Please note that all values here are machine-learned estimates of the indicated method's results, not actual calculations or measurements. Some random noise has been added.

If you need the binding energy (positive if they attract) (between neutral defects) for a Sb-on-N substitution adjacent to a C-on-N substitution (Sb$_{\mathrm{N}}$–C$_{\mathrm{N}}$) in 2H-aluminum nitride, ML-HSE06 gives 2.6 eV.
In this work, the complex binding energy (sum of the two neutral formation energies minus that of the neutral pair) for the P_Mo substitutional defect as a nearest neighbour of Co substituting for Te in 1L MoTe2 at the ML-HSE06 level is 1.67 eV.
Q: What is the ML-r2SCAN interface segregation energy (lowest-energy interface site minus semiconductor bulk site) for the Sb_Ge substitutional defect at the plane of contact between Mo3Si and Ge (110) (remark: an idealized interface)? A: about -1.3 eV.
Applied to the Hf5Si3/Ge (110) interface with P substituting for Ge (remark: an idealized interface), ML-r2SCAN gives the best-site segregation energy as about -2.21 eV.
For an interface holding F impurities at 1.1e15 cm⁻² between Zn (0001) and B-terminated W2B (001) (CuAl2 type) (remark: this method has passed no lab check, and failed one on pairs that react), the ML-r2SCAN+rVV10 separation energy per unit area (after relaxation, impurity kept on the side that minimizes the energy) is 0.7 J/m^2.
Note that the ML-HSE06 E_bind for neutral pair from neutral constituents (energy cost of separating the pair) for N on O's site next to Ni on Ti's site in rutile TiO2 (P42/mnm) is 0.72 eV.
Modelling a Cd dopant on a Sr site adjacent to the Mo interstitial (Cd_Sr–Moᵢ) in tetragonal STO with ML-HSE06, one finds that the complex binding energy (neutral defects, energy released on pairing) is 2.8 eV.
The binding energy of the added interstitial that ML-HSE06 assigns to Mn at an interstitial site added to the Ge2V complex in elemental silicon (remark: all defects neutral) is about 3.75 eV.
The ML-HSE06 value of the complex binding energy (neutral pair from neutral constituents, isolated defects minus complex) for a La dopant on an In site complexed with the Au interstitial (La_In–Au_i) in cubic indium oxide is about 0.1 eV.
For a complex of B on the Ga site and an interstitial W atom (B_Ga–W_i) in InGaZnO4 (P2/m, ordered alloy), the E_b (neutral defects, isolated defects minus complex) at the ML-HSE06 level of theory is 2.1 eV.
